| formula | functional | remark | ΔE_form [eV per atom] |
|---|---|---|---|
| amorphous Si-Sc-Mg-O (cation ratio Si:Sc:Mg = 56:24:20) | ML-r2SCAN meta-GGA | a learned potential made the glass | -3.09 |